Values estimated by a neural network:

formula	space group	case	method	remark	ionization potential [eV]
Cr₂Na₂O₇	P3̄	(101̄1) surface plane	ML-r2SCAN meta-GGA	-	7.79
Er₂GdLi₃S₆	Cm	(010) surface plane	ML-r2SCAN+rVV10	4f levels left out	5.61
LaIn₃O₆	Ia3̄	(111) surface plane	ML-r2SCAN meta-GGA	-	5.84
AuAgIn₂S₄	Pm	(101) surface plane	ML-r2SCAN meta-GGA	-	5.77
GaLi₂SbTe₆	P2/c	(111̄) surface plane	ML-r2SCAN meta-GGA	-	5.08
Ni₂ZnMn₃Te₃O₁₈	P1̄	(010) surface plane	ML-r2SCAN+U	-	7.08
SnSr₂S₄	P2₁/m	(010) surface plane	ML-r2SCAN meta-GGA	-	6.13
BeCaPH	P3m1	(112̄0) surface plane	ML-r2SCAN meta-GGA	-	4.73